Surrogate-model predictions

polar orthorhombic HfO2, complex of a Sn atom occupying a Hf site and Ta at a Hf site / ML-HSE06 (remark: shallow levels aren't counted) / position of the -3/-4 level above the VBM: 5.53 eV